Learned estimates of DFT results for real and hypothetical materials (not first-principles results).

Calculations on trigonal SrZn$_{2}$As$_{2}$ (0001) on spinel ZnRh$_{2}$O$_{4}$ (100) with ML-r²SCAN+rVV10 with HSE06 band edges yield a valence offset (film less substrate) of 1.05 eV.